# Approximate values from a learned model for known or invented materials

P6/mmm HfB2(10-11) on Fm-3m Cu(100) by ML-r²SCAN+rVV10 (remark: this method failed a lab check) => work of separation 3.43 J/m²
tetragonal HfSiS(001)/Bi₂Te(0001) (P3̄m1) interface by ML-r²SCAN+rVV10 (remark: this method failed a lab check) => work of separation 0.33 J/m²
Im-3m W(110) on P-4m2 Si3Ge(112) [diamond structure (110)] by ML-r²SCAN+rVV10 (remark: this method failed a lab check) => work of separation 3.98 J/m²
P6/mmm TiB2(10-11) on P6/mmm ThNi2(10-11) by ML-r²SCAN+rVV10 (remark: this method failed a lab check) => work of separation 3.44 J/m²
orthorhombic Ru₅Si₃(100)/hexagonal Sr₃GaN₃(0001) interface by ML-r²SCAN+rVV10 (remark: this method failed a lab check) => work of separation 2.53 J/m²
I4/mmm Y2BiO2(001) on Fm-3m ZrO2(111) by ML-r²SCAN+rVV10 (remark: this method failed a lab check) => work of separation 1.63 J/m²
cubic PdCu₃(100)/tetragonal SnO₂(110) interface by ML-r²SCAN+rVV10 (remark: this method failed a lab check) => work of separation 1.74 J/m²
P-3m1 TiSe2(0001) on Pm-3m SrTiO3(100) by ML-r²SCAN+rVV10 (remark: this method failed a lab check) => work of separation 0.46 J/m²
P63/mmc MoS2(0001) on Pnma Pd3B(001) by ML-r²SCAN+rVV10 (remark: this method failed a lab check) => work of separation 1.10 J/m²
cubic LaRh₂(110)/tetragonal GeO₂(100) interface by ML-r²SCAN+rVV10 (remark: this method failed a lab check) => work of separation 2.27 J/m²
Fm-3m RbCl(100) on R-3m Ba2NF(10-14) by ML-r²SCAN+rVV10 (remark: this method failed a lab check) => work of separation 0.38 J/m²
brownmillerite Ba₂In₂O₅(100)/rhombohedral KSmS₂(101̄4) interface by ML-r²SCAN+rVV10 (remark: this method failed a lab check) => work of separation 1.44 J/m²
tetragonal Na₃PaF₈(110)/tetragonal WB(112) interface by ML-r²SCAN+rVV10 (remark: this method failed a lab check) => work of separation 0.60 J/m²
L21 Co₂MnAl(100)/antifluorite Be₂C(111) interface by ML-r²SCAN+rVV10 (remark: this method failed a lab check) => work of separation 2.86 J/m²
4H-CdBr₂(0001) [4H polytype]/cubic Rb₂TeCl₆(111) interface by ML-r²SCAN+rVV10 (remark: this method failed a lab check) => work of separation 0.21 J/m²
Fm-3m Pd(100) on Pnma BeAl2O4(010) by ML-r²SCAN+rVV10 (remark: this method failed a lab check) => work of separation 1.32 J/m²